Output of a DFT surrogate for known or invented materials (not simulated directly)

With ML-r2SCAN meta-GGA, we obtain for CuSn3Pd4S8 (P4/mmm) an imaginary part of the interband dielectric function at 0.75 eV of 16.3.
With ML-r2SCAN meta-GGA, we obtain for Hf2WZn (P4/mmm) an imaginary part of the interband dielectric function at 0.75 eV of 31.1.
With ML-r2SCAN+rVV10, we obtain for tetragonal TlIn$_4$Bi$_3$ (I4/mcm) an imaginary part of the interband dielectric function at 0.75 eV of 111.
Calculations on orthorhombic ZrCrIr (Imma) with ML-r2SCAN meta-GGA yield an imaginary part of the interband dielectric function at 0.75 eV of 51.0.
Calculations on rhombohedral ordered Hf$_{3.5}$Zr$_{3.5}$Sc (R$\bar{3}$) with ML-r2SCAN meta-GGA yield an imaginary part of the interband dielectric function at 0.75 eV of 52.
With ML-r2SCAN meta-GGA, we obtain for rhombohedral Sc$_4$Zn$_2$Pd (R$\bar{3}$m) an imaginary part of the interband dielectric function at 0.75 eV of 50.7.
With ML-r2SCAN meta-GGA, we obtain for tetragonal Mn$_3$Cu$_4$Rh$_2$Au$_3$ (P4/mmm) an imaginary part of the interband dielectric function at 0.75 eV of 45.8.
With ML-r2SCAN meta-GGA, we obtain for rhombohedral Ca$_6$ZnPd$_3$Au$_4$ (R3m) an imaginary part of the interband dielectric function at 0.75 eV of 45.5.
Calculations on monoclinic CoAl$_2$Ga$_3$ (C2) with ML-r2SCAN meta-GGA yield an imaginary part of the interband dielectric function at 0.75 eV of 29.4.
With ML-r2SCAN meta-GGA, we obtain for triclinic SrAgPdRh$_2$ (P$\bar{1}$) an imaginary part of the interband dielectric function at 0.75 eV of 47.8.
With ML-r2SCAN meta-GGA, we obtain for Zr3RhPd2Al3 (C2/m) an imaginary part of the interband dielectric function at 0.75 eV of 41.3.
With ML-r2SCAN meta-GGA, we obtain for cubic LiPd$_4$Si$_{12}$ (Im$\bar{3}$) an imaginary part of the interband dielectric function at 0.75 eV of 77.
With ML-r2SCAN+rVV10, we obtain for Lu4RhTeSe2 (P2/m) an imaginary part of the interband dielectric function at 0.75 eV of 21.3.
Calculations on monoclinic Sr$_3$RhZn$_3$ (C2/m) with ML-r2SCAN meta-GGA yield an imaginary part of the interband dielectric function at 0.75 eV of 44.0.
Calculations on Ta13ZnC14 (P321) with ML-r2SCAN meta-GGA yield an imaginary part of the interband dielectric function at 0.75 eV of 49.7.
With ML-r2SCAN meta-GGA, we obtain for orthorhombic Mg$_2$RuIrP$_2$ (Ibam) an imaginary part of the interband dielectric function at 0.75 eV of 19.9.
With ML-r2SCAN meta-GGA, we obtain for orthorhombic W$_2$ReSi$_6$ (Fmmm) an imaginary part of the interband dielectric function at 0.75 eV of 6.5.
With ML-r2SCAN meta-GGA, we obtain for tetragonal Li$_2$CaZn$_3$Al$_4$ (P$\bar{4}$m2) an imaginary part of the interband dielectric function at 0.75 eV of 30.1.
Calculations on tetragonal Sr$_4$MgAlSiW (P$\bar{4}$m2) with ML-r2SCAN meta-GGA yield an imaginary part of the interband dielectric function at 0.75 eV of 28.4.
Calculations on orthorhombic ErSiPtAu (Pnma) with ML-r2SCAN meta-GGA yield an imaginary part of the interband dielectric function at 0.75 eV of 30.3.
With ML-r2SCAN meta-GGA, we obtain for monoclinic Sr$_3$RhAg (P2$_1$/m) an imaginary part of the interband dielectric function at 0.75 eV of 33.5.
With ML-r2SCAN meta-GGA, we obtain for MnN7 (Fm-3m) an imaginary part of the interband dielectric function at 0.75 eV of 10.3.
With ML-r2SCAN meta-GGA, we obtain for orthorhombic V$_2$Zn$_3$ (Cmcm) an imaginary part of the interband dielectric function at 0.75 eV of 32.2.
With ML-r2SCAN meta-GGA, we obtain for cubic Y$_6$Mg$_2$ON (Fm$\bar{3}$m) an imaginary part of the interband dielectric function at 0.75 eV of 17.4.